Surrogate-model predictions

diamond (C), complex of tellurium at a substitutional site and arsenic at a substitutional site by ML-HSE06 hybrid DFT (remark: shallow levels aren't counted) -> E(1+/0) - E_VBM 3.67 eV
anatase TiO2, complex of an interstitial nickel atom and hafnium on the titanium site by estimated HSE06 hybrid DFT (remark: shallow levels aren't counted) -> E(1+/0) - E_VBM 3.25 eV